These calculated values have been blurred a little, so none is exact.

Based on approximate r2SCAN meta-GGA, the ΔE vs. main interface site (Si site, atomic layer 1 of Si) for tin occupying Ge or Si lattice sites at the interface of Si0.5Ge0.5 on (001)-oriented silicon (1.69·10¹⁴ at./cm²) (remark: the alloy is an ordered stand-in) is estimated at 0.0 eV.
For reference, the approximate HSE06 hybrid DFT dopant energy on the Si sublattice deep inside Si0.75Ge0.25, relative to the primary interface site for zinc occupying Ge or Si lattice sites at the interface of Si0.75Ge0.25 on (001)-oriented silicon (1.69·10¹⁴ at./cm²) (remark: the alloy is an ordered stand-in) is about -0.06 eV.
The ΔE vs. main interface site (Si site, atomic layer 1 of Si) obtained with approximate r2SCAN meta-GGA for tin occupying Ge or Si lattice sites at the interface of Si0.5Ge0.5 on (110)-oriented silicon (1.19·10¹⁴ at./cm²) (remark: the alloy is an ordered stand-in) is -0.01 eV.
We report the approximate r2SCAN meta-GGA ΔE vs. main interface site (Si site, atomic layer 5 of Si) for Zn in place of Ge or Si at the interface of Si0.5Ge0.5 on Si(110) (1.19×10¹⁴ per cm²) (remark: the alloy is an ordered stand-in) as 0.47 eV.
